Estimated by a model fitted to DFT

HfMo2 (110) [Fd-3m] deposited on VIr3 (110) [Pm-3m] was studied in surrogate r2SCAN+rVV10, where its work of separation (WoS) equals 6.42 J m-2. Pm-3m TmMg(110) on P-4m2 InGaSb2(001) [zincblende (100)] was studied in surrogate r2SCAN+rVV10 (remark: this method failed a lab check: work of separation), where its work of separation (WoS) equals 2.05 J m-2. Be (0001) [P63/mmc] deposited on PbTiO3 (100) [P4mm] was studied in surrogate r2SCAN+rVV10 (remark: this method failed a lab check: work of separation), where its work of separation (WoS) equals 1.34 J m-2. Within surrogate r2SCAN+rVV10, MgTe (11-20) [P63mc] deposited on ZnAs2 (100) [P21/c] is found to have a work of separation (WoS) of 0.8 J m-2. Within surrogate r2SCAN+rVV10, CaHCl (001) [P4/nmm] deposited on CaSnO3 (100) [Pnma] is found to have a work of separation (WoS) of 0.36 J m-2. KH (110) [Fm-3m] deposited on Al2O3 (100) [C2/m] was studied in surrogate r2SCAN+rVV10, where its work of separation (WoS) equals 0.85 J m-2. Within surrogate r2SCAN+rVV10, Ni (100) [Fm-3m] deposited on PdS (001) [P42/m] (remark: this method failed a lab check: work of separation) is found to have a work of separation (WoS) of 2.92 J m-2. Mo5Si3 (101) [I4/mcm] deposited on LiZn (110) [Fd-3m] was studied in surrogate r2SCAN+rVV10, where its work of separation (WoS) equals 2.6 J m-2. Within surrogate r2SCAN+rVV10, Ag3Sn (001) [Pmmn] deposited on Pb (111) [Fm-3m] is found to have a work of separation (WoS) of 1.27 J m-2. Fd-3m Ge(110) on R-3m KYS2(10-14) was studied in surrogate r2SCAN+rVV10, where its work of separation (WoS) equals 0.62 J m-2. Within surrogate r2SCAN+rVV10, TiIr3 (100) [Pm-3m] deposited on TmTl (111) [Pm-3m] is found to have a work of separation (WoS) of 3.65 J m-2. Within surrogate r2SCAN+rVV10, CaTi2O4 (021) [Cmcm] deposited on In (110) [I4/mmm] is found to have a work of separation (WoS) of 2.07 J m-2. NbGa3 (001) [I4/mmm] deposited on Pd3Te2 (010) [Cmcm] was studied in surrogate r2SCAN+rVV10, where its work of separation (WoS) equals 2.07 J m-2. Within surrogate r2SCAN+rVV10, LuPd (111) [Pm-3m] deposited on VNi3 (112) [I4/mmm] is found to have a work of separation (WoS) of 3.52 J m-2. Within surrogate r2SCAN+rVV10, Fe3Al (110) [Fm-3m] deposited on Sr2NBr (10-14) [R-3m] (remark: this method failed a lab check: work of separation) is found to have a work of separation (WoS) of 1.57 J m-2. TiAl3 (001) [I4/mmm] deposited on ZrTe5 (010) [Cmcm] was studied in surrogate r2SCAN+rVV10, where its work of separation (WoS) equals 1.22 J m-2. Within surrogate r2SCAN+rVV10, IrSi (011) [Pnma] deposited on Li2S (111) [Fm-3m] (remark: this method failed a lab check: work of separation) is found to have a work of separation (WoS) of 0.98 J m-2. Cu2O (111) [Pn-3m] deposited on AlGaN2 (010) [Pmc21] [wurtzite (10-10)] was studied in surrogate r2SCAN+rVV10, where its work of separation (WoS) equals 2.29 J m-2. Within surrogate r2SCAN+rVV10, Pt3Si (110) [C2/m] deposited on BaMg2Sb2 (0001) [P-3m1] (remark: this method failed a lab check: work of separation) is found to have a work of separation (WoS) of 1.92 J m-2. Within surrogate r2SCAN+rVV10, YPtSb (100) [F-43m] deposited on Ag2BaGeS4 (001) [I-42m] is found to have a work of separation (WoS) of 1.23 J m-2. Ru (10-11) [P63/mmc] deposited on Ta4AlC3 (0001) [P63/mmc] was studied in surrogate r2SCAN+rVV10, where its work of separation (WoS) equals 5.8 J m-2. Within surrogate r2SCAN+rVV10, Ce(001) on B-ended HfB2(0001) (aluminium diboride structure) (remark: this method has passed no lab check, and failed one on pairs that react) is found to have an interfacial cleavage energy of 5.06 J m-2. GaAs (110) [F-43m] deposited on ErAuSn (110) [F-43m] was studied in surrogate r2SCAN+rVV10, where its work of separation (WoS) equals 1.47 J m-2. W (110) [Im-3m] deposited on HfB12 (110) [Fm-3m] was studied in surrogate r2SCAN+rVV10, where its work of separation (WoS) equals 5.65 J m-2.